Surrogate-model predictions

When In on Al's site next to interstitial N in wurtzite AlN (P63mc) is calculated with surrogate HSE06 hybrid DFT (remark: shallow levels aren't counted), the (3-/1-) level relative to the valence band maximum is 4.87 eV.
We ran ML-predicted HSE06 hybrid DFT on Tiᵢ migration in 4H-silicon carbide (q = +4) and found that its migration barrier is 2.52 eV.